Surrogate-model predictions

crystal, symmetry, system, method, "pair binding energy (W_Zr[2+] + Cr_i[2+] ⇌ (W_Zr-Cr_i)[4+], positive = bound) [eV]"
monoclinic ZrO2, P2_1/c, interstitial Cr complexed with substitutional W on the Zr site, estimated HSE06, -0.39